Output of a DFT surrogate (not simulated directly).

ML-optB86b-vdW predicts that BaSrLa4Be2O10 (P21) has a formation energy of -3.30 eV per atom.
ML-r2SCAN gives a-HfO₂ covered by crystalline W₃MoC₄, with 4.5 O/nm² at the interface (remark: a learned potential made the glass; this method failed a lab check) an effective work function of 5.22 eV.
ML-r2SCAN predicts that Co₃Au₄Se₂O₁₅(210) (#218) (from the bulk band edges) has an ionization potential of 6.62 eV.
ML-r2SCAN+rVV10 predicts that CuSbS₃ (#9) has a hole mass of 1.11 m_e.